Estimates for ideal, clean interfaces

At the estimated r2SCAN+rVV10 level, Pnnm PtO2(010) on F-43m BN(110) shows a work of interfacial separation of 2.2 J m⁻².